Estimated by a model fitted to DFT

| crystal | functional | remark | work of separation [J/m²] |
|---|---|---|---|
| film of Mo3Ga(110) on TaC(100) | ML-r2SCAN+rVV10 | - | 3.5 |
| film of ThP(100) on FeAs2(101) | ML-r2SCAN+rVV10 | this method failed a lab check: work of separation | 2.1 |
| P63/mmc Ta2GaC(0001) on Fd-3m NdPt2(110) | ML-r2SCAN+rVV10 | - | 4.2 |
| film of Ir2P(111) on K2PtS2(011) | ML-r2SCAN+rVV10 | this method failed a lab check: work of separation | 1.1 |
| film of CoAl(100) on TiAl(110) | ML-r2SCAN+rVV10 | - | 6.6 |
| film of cubic ZnS(110) on InPS4(100) | ML-r2SCAN+rVV10 | - | 0.3 |
| film of Ca4Sb2O(001) on CaSb2O6(10-12) | ML-r2SCAN+rVV10 | - | 1.2 |
| Fm-3m Xe(110) on P-4m2 InGaAs2(112) [zincblende (110)] | ML-r2SCAN+rVV10 | - | 0.2 |
| film of NbRuSb(110) on ZnTe(100) | ML-r2SCAN+rVV10 | - | 1.3 |
| film of Au(100) on K2PtS2(011) | ML-r2SCAN+rVV10 | this method failed a lab check: work of separation | 0.7 |
| film of RbYS2(10-14) on InP(110) | ML-r2SCAN+rVV10 | - | 0.6 |
| film of hexagonal CdSe(11-20) on Ca3BiN(110) | ML-r2SCAN+rVV10 | - | 0.7 |
| film of CeO2(111) on hexagonal MoS2(0001) | ML-r2SCAN+rVV10 | - | 0.4 |
| Sb(0001) in contact with TiSi2(111) (C49 structure) | ML-r2SCAN+rVV10 | this method has passed no lab check, and failed one on pairs that react | 0.8 |
| film of YB12(110) on Y2O3(110) | ML-r2SCAN+rVV10 | this method failed a lab check: work of separation | 2.3 |
| Ir(001) in contact with YF3(001) (β-YF3 structure) | ML-r2SCAN+rVV10 | this method failed a lab check: a work of adhesion's change between two substrates | 0.9 |
| film of Ta6S(001) on t-ZrO2(100) | ML-r2SCAN+rVV10 | this method failed a lab check: work of separation | 2.6 |
| film of AlF3(11-20) on P2O5(100) | ML-r2SCAN+rVV10 | - | 0.6 |
| film of trigonal La2O3(0001) on BaPdS2(010) | ML-r2SCAN+rVV10 | - | 0.7 |
| R-3m Sb2Te3(0001) on Fm-3m PbF2(111) | ML-r2SCAN+rVV10 | - | 0.3 |
| film of CuAu3(110) on ZrTe(10-10) | ML-r2SCAN+rVV10 | - | 1.2 |
| film of Rh(110) on Be(0001) | ML-r2SCAN+rVV10 | - | 4.8 |
| Pm-3m HoHg(110) on Fm-3m CaS(100) | ML-r2SCAN+rVV10 | this method failed a lab check: work of separation | 0.9 |
| film of WSe2(0001) on ScAl3C3(10-12) | ML-r2SCAN+rVV10 | - | 0.7 |
| film of TiAl(101) on CuAlSe2(103) | ML-r2SCAN+rVV10 | this method failed a lab check: work of separation | 2 |
| Co(0001) on Sc-ended ScB2(0001) (aluminium diboride structure) | ML-r2SCAN+rVV10 | this method has passed no lab check, and failed one on pairs that react | 4 |
| Zr(0001) in contact with HfO2(100) (polar orthorhombic hafnia structure) | ML-r2SCAN+rVV10 | this method failed a lab check: a work of adhesion's change between two substrates | 2.5 |
| Pb(111) on TaB(111) (CrB structure) | ML-r2SCAN+rVV10 | this method has passed no lab check, and failed one on pairs that react | 1.9 |
| film of IrSi(010) on Er(10-10) | ML-r2SCAN+rVV10 | - | 4 |
| film of Ni3S2(01-12) on TiSi2(021) (Cmcm) | ML-r2SCAN+rVV10 | - | 2.7 |
| Ag(001) in contact with Ca-terminated CaTiO3(010) (orthorhombic perovskite structure) | ML-r2SCAN+rVV10 | this method failed a lab check: a work of adhesion's change between two substrates | 0.7 |
| film of YRh2(110) on GdTaO4(010) | ML-r2SCAN+rVV10 | this method failed a lab check: work of separation | 1.6 |